ML estimates for real and hypothetical materials

## NiPd2Ru5 (I4/mmm, no. 139)
ML-r²SCAN results
Poisson ratio: 0.295